CoSi2(111) on a HgCdO2(010) substrate / ML-r²SCAN+rVV10 (remark: this method failed a lab check) / ideal work of separation (W_sep): 2.49 J/m^2
perovskite CaSnO3(010) on an Ir2Si(100) substrate / ML-r²SCAN+rVV10 (remark: this method failed a lab check) / ideal work of separation (W_sep): 2.74 J/m^2
Im-3m Li(100) on R-3 BaSnF6(11-20) / ML-r²SCAN+rVV10 (remark: this method failed a lab check) / ideal work of separation (W_sep): 2.54 J/m^2
ZnGeO3(0001) on a KCuO2(110) substrate / ML-r²SCAN+rVV10 (remark: this method failed a lab check) / ideal work of separation (W_sep): 0.89 J/m^2
MgGeN2(100) on a hexagonal BN(0001) substrate / ML-r²SCAN+rVV10 (remark: this method failed a lab check) / ideal work of separation (W_sep): 0.40 J/m^2
TiAl3(112) on an Al5C3N(0001) substrate / ML-r²SCAN+rVV10 (remark: this method failed a lab check) / ideal work of separation (W_sep): 1.26 J/m^2
ThTe(110) on a VIr3(110) substrate / ML-r²SCAN+rVV10 (remark: this method failed a lab check) / ideal work of separation (W_sep): 4.05 J/m^2
Im-3m Na(100) on P63mc GaN(10-10), fit 2 / ML-r²SCAN+rVV10 (remark: this method failed a lab check) / ideal work of separation (W_sep): 1.12 J/m^2